Properties predicted by machine learning for possibly hypothetical materials:

ML-r²SCAN+rVV10 predicts that amorphous In11Hf75Se14 (remark: a learned potential made the glass) has a density of 12.48 g/cc.

ML-r²SCAN+rVV10 gives amorphous HfBSiOx (Hf:B:Si = 54:24:22) (remark: a learned potential made the glass) a density of 6.19 g/cc.

ML-r²SCAN+rVV10 gives amorphous In-Sn-Ga-O (cation ratio In:Sn:Ga = 42:39:19) (remark: a learned potential made the glass) a density of 6.52 g/cc.

ML-r²SCAN+rVV10 gives amorphous titanium zirconium silicon oxide (Ti0.4Zr0.39Si0.21O2) (remark: a learned potential made the glass) a density of 4.18 g/cc.

ML-r²SCAN+rVV10 predicts that amorphous In–Sb–Te–Se (8 at.% In, 48 at.% Sb, 30 at.% Te and 14 at.% Se) (remark: a learned potential made the glass) has a density of 5.90 g/cc.

ML-r²SCAN+rVV10 gives amorphous zirconium lanthanum titanium oxide (La/(Zr+La+Ti) = 0.11, Ti/(Zr+La+Ti) = 0.08) (remark: a learned potential made the glass) a density of 5.50 g/cc.

ML-r²SCAN+rVV10 predicts that amorphous In-La-Pb-O-N (cation ratio In:La:Pb = 52:30:18, N/(N+O) = 0.5) (remark: a learned potential made the glass) has a density of 6.73 g/cc.

ML-r²SCAN+rVV10 gives amorphous TaTiSiOx (Ta:Ti:Si = 52:25:23) (remark: a learned potential made the glass) a density of 5.56 g/cc.

ML-DFT-r2SCAN gives Ni–Ta–P glass (56 at.% Ni, 30 at.% Ta and 14 at.% P) (remark: a learned potential made the glass) a density of 11.83 g/cc.

ML-r²SCAN+rVV10 predicts that amorphous HfTaWOx (Hf:Ta:W = 51:28:21) (remark: a learned potential made the glass) has a density of 7.80 g/cc.

ML-r²SCAN+rVV10 predicts that amorphous SiTaGeOx (Si:Ta:Ge = 42:38:20) (remark: a learned potential made the glass) has a density of 4.59 g/cc.

ML-r²SCAN+rVV10 predicts that amorphous Sb–Se–S (21 at.% Sb, 35 at.% Se and 44 at.% S) (remark: a learned potential made the glass) has a density of 3.92 g/cc.